Compound  Symmetry  Case  Theory  Valence band maximum below the vacuum level [eV]
Ba5Si2P6  Pbam  (210) surface, from the bulk band edges  ML-r²SCAN+rVV10  2.87
Mg2MnO4(101)  I4/mmm  from the bulk band edges  ML-DFT-HSE06  6.83
AgO4TiY(001)  P4/nmm  from the bulk band edges  ML-DFT-HSE06  6.42
F6NiPd(10-1)  P-1  from the bulk band edges  ML-DFT-r2SCAN  9.24
Be3O4Sr(130)  Cmmm  from the bulk band edges  ML-DFT-HSE06  5.88
HNaO4Te(011)  P21/c  from the bulk band edges  ML-DFT-r2SCAN  7.37
Hg-1212 (Hg1212)  -  (101) slab, from the bulk band edges  ML-DFT-r2SCAN  3.32
Ti3Co4SiSb4O24  P21/c  (011) surface, from the bulk band edges  ML-r²SCAN+U  7.93
Bi2GeS5  Cmc21  (023) surface, from the bulk band edges  ML-DFT-HSE06  6.42
Sc2Zr2O7  C2/m  (110) surface, from the bulk band edges  ML-DFT-HSE06  8.14
CrCs2F5(101)  Pnma  from the bulk band edges  ML-DFT-HSE06  6.39
manganese metagermanate(01-12)  R-3  from the bulk band edges  ML-DFT-HSE06  6.37